Machine-learning estimates, not calculations

[estimated r2SCAN+rVV10] NiAs(101̄0) [P6₃/mmc] on top of CuInSe₂(110) [I4̄2d] (remark: this method failed a lab check: work of separation): work of separation = 0.59 J m⁻²